Machine-learning estimates, not calculations

At the surrogate HSE06 level, Al on Ti's site next to interstitial Li in rutile TiO2 shows a E_B (neutral) of 3.2 eV.

At the surrogate HSE06 level, the Sn_Mo-Na_i complex in bulk 2H-MoS2 shows a binding energy (positive if they attract) (Sn_Mo(-2) + Na_i(+1) → Sn_Mo–Na_i(-1)) of 0.93 eV.

According to ML-predicted HSE06, the nearest-neighbour pair of substitutional Mg on the Al site and the In-on-Al substitution in wurtzite AlN has a reaction energy gain for In_Al(0) + Mg_Al(0) → In_Al–Mg_Al(0) of 0 eV.

According to ML-estimated HSE06, a complex of substitutional Ni on the Hf sublattice and a vacant Hf site in hafnon, HfSiO4 has a binding energy (positive if they attract) (Ni_Hf(0) + v_Hf(+1) → Ni_Hf–v_Hf(+1)) of 0.76 eV.

At the estimated HSE06 level, Na occupying one Y site with substitutional Zn on the Y site as its nearest neighbour in bixbyite Y2O3 shows a binding energy associated with Na_Y(0) + Zn_Y(0) → Na_Y–Zn_Y(0) of 1.21 eV.

At the surrogate HSE06 level, Ag at a site normally held by Si and substitutional Li on the Si site on neighbouring sites in α-quartz SiO2 shows a fixed-charge binding energy for Ag_Si(-1) + Li_Si(0) → Ag_Si–Li_Si(-1) of 3.28 eV.

At the ML-predicted HSE06 level, the first-neighbour pair formed by the As-on-Ga substitution and the Lu_Ga substitutional defect in zinc-blende GaAs [F-43m] shows a binding energy for all-neutral constituents of 0.18 eV.

According to ML-estimated HSE06, a complex of a Ti_In substitution and interstitial fluorine in crystalline InGaZnO4, with Ga and Zn ordered in rows has a binding energy (positive if they attract) (between neutral defects) of 2.61 eV.

At the estimated HSE06 level, interstitial Li and a single Ga atom replacing O on neighbouring sites in theta-Al2O3 shows a complex binding energy, Ga_O(+5) + Li_i(+1) → Ga_O–Li_i(+6) of -1.53 eV.

At the ML-estimated HSE06 level, Sn occupying one Al site directly beside the Li_i defect in zinc-blende AlAs [F-43m] shows a binding energy (positive if they attract) (Fermi level at the valence band's top) of -0.35 eV.

At the ML-predicted HSE06 level, In on Ge's site next to Pt on Ge's site in germanium shows a complex binding energy, In_Ge(-1) + Pt_Ge(+1) → In_Ge–Pt_Ge(0) of 0.7 eV.

According to ML-HSE06, substitutional Pd on the Si site next to the Al-on-Si substitution in 4H-SiC [P63mc] has a complex binding energy for total charge -3 of -0.83 eV.

According to surrogate HSE06, substitutional silicon on the hafnium sublattice beside scandium substituting for hafnium in m-HfO2 has a binding energy evaluated at the conduction band's bottom of -0.19 eV.

At the estimated HSE06 level, the C_Se-Si_W pair in bulk 2H-WSe2 shows a binding energy (Fermi level at the valence band's top) of 0.31 eV.

At the ML-predicted HSE06 level, interstitial Cu adjacent to As occupying one Si site in silicon shows a binding energy (positive if they attract) (Fermi level at the valence band's top) of -0.42 eV.

According to ML-predicted DFT-HSE06, the complex formed by a F interstitial defect and substitutional vanadium in diamond (C) has a pair binding energy (neutral pair from neutral constituents, positive means attraction) of 4.67 eV.